Estimates, from a fitted model

# ML-estimated coefficient of thermal conductivity [W/(m K)]; ML-estimated ΔH_f [eV per atom]
Sr$_{3}$HfO$_{5}$: 2.25 -3.43
SnGe7Pd3: 17.0 -0.27
Sr0.98Hg0.02Se3: 0.99 -1.14
Si$_{3}$Co$_{3}$Ga$_{2}$O$_{12}$: 3.96 -2.38
Yb2Te2O7: 2.58 -2.41
SrCa2GaP3: 1.78 -1.14
VPdSb: 3.37 -0.34
CaTlCl3: 0.69 -2.08
PO$_{2}$: 5.0 -2.17
Ag$_{3}$NbS$_{3.8}$Se$_{0.2}$: 0.79 -0.52
Mn3GaAs3: 3.08 -0.35
Ca$_{0.97}$Sr$_{0.03}$O: 14.6 -3.29
K$_{2}$Ba(PO$_{3}$)$_{4}$: 1.29 -2.70
IrSn3: 9.1 -0.30
IrBi3: 2.33 -0.13
NbGa$_{0.4}$NiSn$_{0.6}$ (space group #216): 5.6 -0.36